Rough figures, taken from calculations and perturbed at random.

According to approximate HSE06, the dopant segregation energy (interface minus Si bulk) for interstitial chlorine at the interface of germanium grown on (111)-oriented silicon (1.95×10¹⁴ per cm²) (remark: another sort of site lies lower) equals about -0.3 eV.
[approximate r2SCAN] The dopant energy at the interface relative to that in bulk InP for Te replacing As or P at the interface of In0.5Ga0.5As grown on InP(001) (1.43×10¹⁴ per cm²) is -0.05 eV.
In this work, the dopant segregation energy (interface minus Ge bulk) for interstitial fluorine at the interface of germanium grown on (110)-oriented silicon (1.59×10¹⁴ per cm²) at the approximate HSE06 level is -0.08 eV.
System: the GaAs/Ge(001) heterojunction with Bi replacing an interfacial Ge atom (1.55×10¹⁴ per cm²); functional: approximate r2SCAN; dopant segregation energy (interface minus Ge bulk): about -0.17 eV.
Next is substitutional Be on Ge or Si sites at the Si0.75Ge0.25/Si(001) interface (1.69×10¹⁴ per cm²) (remark: the alloy is an ordered stand-in), where approximate HSE06 puts the dopant segregation energy (interface minus Si bulk) at -0.34 eV.
The approximate r2SCAN value of the dopant energy at the interface relative to that in bulk AlAs for B replacing Al or Ga at the interface of AlAs grown on GaAs(001) (1.56×10¹⁴ per cm²) is about -0.2 eV.
Approximate r2SCAN puts the dopant energy at the interface relative to that in bulk In0.5Ga0.5As for carbon substituted for arsenic at the interface of In0.5Al0.5As grown on In0.5Ga0.5As(001) (1.44×10¹⁴ per cm²) at about -0.2 eV.
Note on O in place of As at the interface of Al0.25Ga0.75As on GaAs(001) (1.56×10¹⁴ per cm²): dopant energy at the interface relative to that in bulk GaAs with approximate r2SCAN is -0.47 eV.
Approximate r2SCAN predicts the dopant energy at the interface relative to that in bulk Si0.5Ge0.5 for Te in place of Ge or Si at the interface of Si0.5Ge0.5 on Si(111) (0.65×10¹⁴ per cm²) (remark: the alloy is an ordered stand-in) to be about 0.00 eV.
[approximate HSE06] The dopant energy at the interface relative to that in bulk Al0.25Ga0.75As for Sc replacing Al or Ga at the interface of Al0.25Ga0.75As grown on GaAs(001) (1.56×10¹⁴ per cm²) is -0.01 eV.
For reference, the approximate r2SCAN dopant energy at the interface relative to that in bulk In0.25Ga0.75As for Mn replacing Ga or In at the interface of In0.25Ga0.75As grown on GaAs(001) (1.56×10¹⁴ per cm²) is about 0.02 eV.
For S replacing As or P at the interface of In0.5Al0.5As grown on InP(001) (1.43×10¹⁴ per cm²), we find the approximate r2SCAN dopant energy at the interface relative to that in bulk InP to be about -0.05 eV.
Next is the Ge/Si(110) heterostructure with an interfacial Ge or Si atom replaced by S (1.59×10¹⁴ per cm²), where approximate r2SCAN puts the dopant segregation energy (interface minus Ge bulk) at about 0.02 eV.
The approximate r2SCAN data give the dopant energy at the interface relative to that in bulk GaAs for interstitial Cu at the In0.25Ga0.75As/GaAs(001) interface (0.78×10¹⁴ per cm²) as -0.02 eV.
